Neural-network predictions for known or invented materials

an ML model of the study of adsorption in HSE06 (starting from r2SCAN's structures) run on HfIrGe in P-62m, (11-21) surface finished: DFT-HSE06 adsorption energy of atomic hydrogen = -0.9 eV
ML-RPBE run on ZrGe (111) in Cmcm finished: N adsorption energy (RPBE) = -0.5 eV
ML-RPBE run on NdPdSb2 in P4/nmm, (101) surface finished: H adsorption energy (RPBE) = -0.1 eV
ML-RPBE run on Pt8Fe (114) in I4/mmm finished: H adsorption energy (RPBE) = -0.4 eV
ML-RPBE run on ZnRu4O2 (130) in Cmcm finished: N adsorption energy (RPBE) = -0.5 eV
ML-RPBE run on SnIn2Ni3 (001) in Pmma finished: H adsorption energy (RPBE) = -0.5 eV
ML-RPBE run on CuNi8Ge2Ir (10-12) in P-3m1 finished: N adsorption energy (RPBE) = -0.1 eV
ML-DFT-r2SCAN run on AlPd2O3 (0001) in P-3m1 finished: meta-GGA (r2SCAN) adsorption energy for *H = -1.2 eV